Estimated by a model fitted to DFT

Within ML-estimated HSE06, Ga substituting for Hf complexed with an interstitial Co atom in ordered Hf0.5Zr0.5O2 in Pc (an ordered alloy) is found to have a pairing energy for (Ga_Hf-Co_i)••• formed from Ga_Hf× + Co_i••• (positive if bound) of 1.41 eV.

Co on a lattice site complexed with an interstitial Cr atom in alpha-germanium was studied in surrogate HSE06 (remark: shallow levels aren't counted), where its trap level Et − Ev (+/0) equals 0.41 eV.

Within ML-HSE06, Sb_i diffusion in zinc blende ZnSe in F-43m (-1 charge state) is found to have a migration barrier of 0.73 eV.

Within ML-estimated HSE06, Ga substituting for P complexed with W substituting for In in zinc blende indium(III) phosphide in F-43m (remark: shallow levels aren't counted) is found to have a trap depth Ec − Et (0/-) of 0.11 eV.